titanium manganese carbide (Ti15MnC13) (space group No. 160) by ML-r²SCAN => Drude plasma energy ħΩ_p 1.96 eV
Zr2PI2 (space group No. 164) by ML-r²SCAN => Drude plasma energy ħΩ_p 3.06 eV
Mg-Au-Sn compound MgAuSn2 (space group No. 11) by ML-r²SCAN => Drude plasma energy ħΩ_p 5.92 eV
indium gallium tin boride (In3Ga2Sn3B8) (space group No. 139) by ML-r²SCAN => Drude plasma energy ħΩ_p 4.86 eV
Ti-Ru-Rh compound Ti4RuRh3 (space group No. 123) by ML-r²SCAN => Drude plasma energy ħΩ_p 4.52 eV
HfScGaNiPt3As4 (space group No. 6) by ML-r²SCAN => Drude plasma energy ħΩ_p 2.48 eV
CuAl2Se4 (space group I-42m) by ML-r2SCAN+rVV10 => Drude plasma energy ħΩ_p 2.30 eV
nickel copper germanide (Ni5CuGe2) (space group No. 55) by ML-r²SCAN => Drude plasma energy ħΩ_p 2.98 eV
KLi3Pd2Rh8N6 (space group No. 115) by ML-r²SCAN => Drude plasma energy ħΩ_p 4.39 eV
NaSc4S5 (space group R-3m) by ML-r²SCAN => Drude plasma energy ħΩ_p 3.36 eV
La-Y-Ag compound La4YAg5 (space group No. 7) by ML-r²SCAN => Drude plasma energy ħΩ_p 3.01 eV
Ca-Be-Zn compound CaBe3Zn (space group No. 11) by ML-r²SCAN => Drude plasma energy ħΩ_p 4.24 eV
KSrPPd3 (space group P213) by ML-r²SCAN => Drude plasma energy ħΩ_p 1.57 eV
Mn-Fe-Ga compound MnFeGa2 (space group No. 123) by ML-r2SCAN, from the Fermi surface => average plasma frequency 3.59 eV
LaPdCuAs2 (space group I-4m2) by ML-r²SCAN => Drude plasma energy ħΩ_p 3.89 eV
Ca-Al compound Ca4Al15 (space group No. 166) by ML-r²SCAN => Drude plasma energy ħΩ_p 4.04 eV